ScAlN$_{2}$(110) [Pmc2$_{1}$] [wurtzite (10-10)] covered by Ag(110) [Fm$\bar{3}$m] was studied in ML-r²SCAN+rVV10 (remark: this method failed a lab check), where its interfacial work of separation equals 1.34 J/m2.